Predictions of a model fitted to DFT (not first-principles results):

With ML-r2SCAN, we obtain for cubic Pt₃Ga (space group Pm-3m, No. 221) a resistivity ρ at 300 K of 30.0 μΩ·cm.
Calculations on melt-quenched amorphous Ti–La–Nb–O (17 at.% Ti, 13.2 at.% La, 4.5 at.% Nb and 65.2 at.% O) with ML-r²SCAN+rVV10 (remark: a learned potential made the glass) yield an energy of formation from the elements of -3.49 eV/atom.
With ML-HSE06, we obtain for monoclinic Hg₃VSe₂F₆ (space group C2/m, No. 12) a predicted energy band gap of 2.95 eV.
Calculations on the cubic Rb₃AuO(110)/rhombohedral ZnTiO₃(10-14) heterojunction with ML-r²SCAN+rVV10 with HSE06 band edges yield a valence band offset Ev(Rb₃AuO) − Ev(ZnTiO₃) of 3.72 eV.